Estimated by a model fitted to DFT

Task: estimate the surrogate r2SCAN+rVV10 result for a Ga2O3 (100) (C2/m)/FeSe2 (001) (Pnnm) stack.
Answer: work of separation 0.49 J/m²

Task: estimate the surrogate r2SCAN+rVV10 result for Fm-3m Al(100) on Cmcm SrSn(010).
Answer: work of separation 0.95 J/m²

Q: What does surrogate r2SCAN+rVV10 give for the Rh (001)/TaN-terminated TaN (10−11) (tungsten carbide structure) interface (remark: this method has passed no lab check, and failed one on pairs that react)?
A: The work of separation is 4.37 J/m².

Q: What does surrogate r2SCAN+rVV10 give for a V3B4 (001) (Immm)/BaF2 (110) (Fm-3m) stack (remark: this method failed a lab check: work of separation)?
A: The work of separation is 0.88 J/m².

Task: estimate the surrogate r2SCAN+rVV10 result for a Pd (110) (Fm-3m)/Cu2ZnGeSe4 (001) (I-42m) stack (remark: this method failed a lab check: work of separation).
Answer: work of separation 1.72 J/m²

Q: What does surrogate r2SCAN+rVV10 give for a La (100) (Fm-3m)/FeRh (100) (Pm-3m) stack?
A: The work of separation is 3.17 J/m².

Task: estimate the surrogate r2SCAN+rVV10 result for a FePt (100) (P4/mmm)/Pd4S (100) (P-421c) stack.
Answer: work of separation 3.42 J/m²

Task: estimate the surrogate r2SCAN+rVV10 result for a W (110) (Im-3m)/SnO2 (100) (P42/mnm) stack (remark: this method failed a lab check: work of separation).
Answer: work of separation 3.33 J/m²

Q: What does surrogate r2SCAN+rVV10 give for a Ba3V2O8 (0001) (R-3m)/Se (10-10) (P3121) stack?
A: The work of separation is 0.37 J/m².

Task: estimate the surrogate r2SCAN+rVV10 result for P-6m2 WN(10-10) on Fd-3m ZnRh2O4(110) (remark: this method failed a lab check: work of separation).
Answer: work of separation 2.08 J/m²

Task: estimate the surrogate r2SCAN+rVV10 result for a Mo (100) (Im-3m)/VP (10-10) (P63/mmc) stack.
Answer: work of separation 3.92 J/m²

Task: estimate the surrogate r2SCAN+rVV10 result for R-3c Ti2O3(0001) on Fm-3m LiI(111) (remark: this method failed a lab check: work of separation).
Answer: work of separation 1.05 J/m²

Task: estimate the surrogate r2SCAN+rVV10 result for a Zr (0001) (P63/mmc)/HfS2 (0001) (P-3m1) stack (remark: this method failed a lab check: work of separation).
Answer: work of separation 2.02 J/m²

Q: What does surrogate r2SCAN+rVV10 give for an YSi (010) (Cmcm)/YPd3 (111) (Pm-3m) stack?
A: The work of separation is 2.43 J/m².

Task: estimate the surrogate r2SCAN+rVV10 result for Pmmn TaNi3(100) on Pm-3n Nb3Au(110).
Answer: work of separation 4.51 J/m²

Q: What does surrogate r2SCAN+rVV10 give for a WB (001) (I41/amd)/FeGa3 (001) (P42/mnm) stack (remark: this method failed a lab check: work of separation)?
A: The work of separation is 2.99 J/m².

Task: estimate the surrogate r2SCAN+rVV10 result for a MnAs (10-10) (P63/mmc)/Fe3Si (110) (Fm-3m) stack.
Answer: work of separation 2.18 J/m²

Q: What does surrogate r2SCAN+rVV10 give for a SmRh (111) (Pm-3m)/Cs2TeBr6 (111) (Fm-3m) stack (remark: this method failed a lab check: work of separation)?
A: The work of separation is 1.45 J/m².

Q: What does surrogate r2SCAN+rVV10 give for a Ti2N (111) (P42/mnm)/Ca (110) (Fm-3m) stack?
A: The work of separation is 1.71 J/m².

Q: What does surrogate r2SCAN+rVV10 give for an Y4C5 (100) (Pbam)/AgCu2PS4 (010) (Pmn21) stack (remark: this method failed a lab check: work of separation)?
A: The work of separation is 1.67 J/m².

Task: estimate the surrogate r2SCAN+rVV10 result for a MgB4 (101) (Pnma)/Na2Te (111) (Fm-3m) stack.
Answer: work of separation 0.71 J/m²

Q: What does surrogate r2SCAN+rVV10 give for a Ti2Se (100) (Pnnm)/LiPb (11-20) (R-3m) stack?
A: The work of separation is 1.69 J/m².

Q: What does surrogate r2SCAN+rVV10 give for an IrO2 (100) (P42/mnm)/ScB2 (10-11) (P6/mmm) stack?
A: The work of separation is 4.56 J/m².

Task: estimate the surrogate r2SCAN+rVV10 result for P-6m2 WC(10-11) on Fm-3m Al(100).
Answer: work of separation 3.58 J/m²

Task: estimate the surrogate r2SCAN+rVV10 result for a Rb2TeCl6 (110) (Fm-3m)/Cu2SiS3 (010) (Cc) stack.
Answer: work of separation 0.42 J/m²

Task: estimate the surrogate r2SCAN+rVV10 result for the Ta (110)/Zr-terminated SrZrO3 (010) (orthorhombic perovskite type) interface (remark: this method failed a lab check: a work of adhesion's change between two substrates).
Answer: work of separation 1.98 J/m²

Task: estimate the surrogate r2SCAN+rVV10 result for C2/c Nb2O5(100) on I4/mmm Bi2O2Te(112).
Answer: work of separation 0.51 J/m²

Task: estimate the surrogate r2SCAN+rVV10 result for a WN (10-12) (P-6m2)/Co2MnSi (111) (Fm-3m) stack.
Answer: work of separation 4.94 J/m²

Task: estimate the surrogate r2SCAN+rVV10 result for a Ti3InN (111) (Pm-3m)/PdCu3 (110) (Pm-3m) stack.
Answer: work of separation 3.82 J/m²

Q: What does surrogate r2SCAN+rVV10 give for P-3m1 TiTe2(0001) on Pm-3m BaMoO3(111)?
A: The work of separation is 1.6 J/m².

Task: estimate the surrogate r2SCAN+rVV10 result for P42/mnm TiO2(101) on Pbcm PbO(100).
Answer: work of separation 0.41 J/m²

Q: What does surrogate r2SCAN+rVV10 give for a Pt3Si (10-1) (C2/m)/Si3Ge (112) (P-4m2) [diamond structure (110)] stack (remark: this method failed a lab check: work of separation)?
A: The work of separation is 3.12 J/m².